This document contains no calculations or measurements, only machine-learned estimates of what each named method would give. Some random noise has been added.

The surrogate HSE06 prediction for the E_b (neutral defects, positive if bound) of a Nb interstitial complexed with a Pt-on-Ge substitution in zinc-blende Si0.5Ge0.5 (F-43m, ordered alloy) is about 1.8 eV.
Using surrogate HSE06, we find that the complex binding energy for neutral defects (> 0 is attractive) for a defect pair of Au at a substitutional site and an interstitial Na atom (Au_{Ge}–Na_{i}) in α-Ge is about 1.2 eV.
Surrogate HSE06 sequential binding energy (energy with which the preformed neutral cluster holds one further neutral interstitial) for Ge containing the Ni interstitial attached to the SiV cluster: 3.7 eV.
Based on surrogate HSE06, the binding energy (positive if they attract) (between neutral defects) for Bi on Si's site next to W on Si's site in diamond cubic Si (Fd-3m) is estimated at about 2.1 eV.
For the complex formed when one Ag atom in an interstitial position joins the vacancy-centred Ga3V cluster in diamond-cubic germanium (Fd3̄m), we find the surrogate HSE06 sequential binding energy (energy with which the preformed neutral cluster holds one further neutral interstitial) to be 3.4 eV.
The pairing energy (neutral pair from neutral constituents, positive if bound) obtained with surrogate HSE06 for a defect pair of a substitutional B dopant and a substitutional Mg dopant in diamond-cubic Ge is about 0.5 eV.
Using surrogate HSE06, we find that the complex binding energy (neutral pair from neutral constituents, > 0 is attractive) for the Sb_Ge–Bᵢ center in Ge is 0.50 eV.
